# Properties predicted by machine learning

amorphous 42.1In₂O₃–41.3ZnO–16.7Al₂O₃ (mol%) by ML-r²SCAN+rVV10 (remark: a learned potential made the glass) -> Young's modulus 108 GPa
monoclinic Ag₉Hf₂Te₃Se₂(501) slab [C2] by ML-RPBE -> H adsorption energy (RPBE) -0.2 eV